These calculated values have been blurred a little, so none is exact

approximate HSE06 gives the O vacancy adjacent to one Al atom in place of a host Zn atom in wurtzite ZnO a binding energy (positive if they attract) (Al_Zn(+1) + v_O(+2) → Al_Zn–v_O(+3)) of -1.25 eV. approximate HSE06 predicts that the Ge_Si-P_Si pair in alpha-quartz SiO2 [P3221] (remark: the host may rearrange around Ge_Si–P_Si(-1)) has an energy lowering upon pairing, Ge_Si(0) + P_Si(-1) → Ge_Si–P_Si(-1) of 0.95 eV. approximate HSE06 predicts that a complex of Ti at a site normally held by Hf and the Al_Hf substitutional defect at nearest-neighbour separation in HfO2 [Pca21] has a pair binding energy (Al_Hf(-1) + Ti_Hf(-2) → Al_Hf–Ti_Hf(-3)) of 0.16 eV. approximate HSE06 gives a single C vacancy in the first coordination shell of a single N atom replacing C in 4H-SiC [P63mc] a binding energy for E_F pinned at the conduction band's bottom of 1.71 eV. approximate HSE06 predicts that Sn occupying one In site immediately neighbouring the Sn_In substitutional defect in ZB InP has a binding energy (positive if they attract) (between neutral defects) of -0.27 eV. approximate HSE06 predicts that the Ga_Si-Sn_Si complex in silicon has a stabilization energy of the pair in Ga_Si(-1) + Sn_Si(0) + h⁺ → Ga_Si–Sn_Si(0) of 0.22 eV. approximate HSE06 predicts that the V_O-H_i complex in hafnon (HfSiO4) has a binding energy (positive if they attract) (v_O(-1) + H_i(-1) → v_O–H_i(-2)) of 0.87 eV. approximate HSE06 gives N substituting for O immediately neighbouring the V_Al defect in rhombohedral LaAlO3 [R-3c] a binding energy (attraction positive) for N_O(+3) + v_Al(-2) → N_O–v_Al(+1) of 5.62 eV. approximate HSE06 predicts that P substituting for C and substitutional As on the C site side by side in C [Fd-3m] (remark: As_C–P_C(-1) has rearranged away from the named sites; the host may rearrange around As_C–P_C(-1)) has a fixed-charge binding energy (q = -1) of 3.13 eV. approximate HSE06 gives Sr occupying one Hf site and one Al atom in place of a host Zr atom side by side in Hf0.5Zr0.5O2 in hafnia's polar orthorhombic form, with Hf and Zr in alternate (001) planes (remark: the host may rearrange around Al_Zr–Sr_Hf(-1)) an association energy for Al_Zr(-1) + Sr_Hf(0) → Al_Zr–Sr_Hf(-1) of 1.45 eV. approximate HSE06 predicts that lithium at a zinc site next to a H_i interstitial in InGaZnO4 [P2/m] (an ordered alloy) has a complex binding energy, Li_Zn(-1) + H_i(+1) → Li_Zn–H_i(0) of 0.81 eV. approximate HSE06 gives the As-on-B substitution directly beside C on the As sublattice in zinc-blende BAs (remark: As_B–C_As(+1) can rearrange into a lower defect; As_B–C_As can rearrange into a lower defect) an equilibrium binding energy at mid-gap of 2.02 eV. approximate HSE06 predicts that beryllium at a gallium site next to a tin atom occupying a gallium site in β-Ga2O3 [C2/m] has a binding energy (Fermi level at the conduction band's bottom) of 0.34 eV. approximate HSE06 predicts that Si substituting for Zr immediately neighbouring substitutional Ta on the Zr site in monoclinic ZrO2 (remark: some electrons of Si_Zr–Ta_Zr(-2) may be the host's own; some electrons of Si_Zr(-2) may be the host's own) has a complex binding energy for total charge -2 of 0.3 eV. approximate HSE06 predicts that carbon on the oxygen site next to an extra, interstitial fluorine atom in c-In2O3 (remark: C_O–F_i(+2) can rearrange into a lower defect; F_i can rearrange into a lower defect) has a binding energy when E_F lies at the conduction band's bottom of 0.78 eV. approximate HSE06 predicts that the nearest-neighbour configuration of S occupying one N site and the H interstitial in cubic BN has a binding energy, neutral complex from neutral partners of 3.59 eV.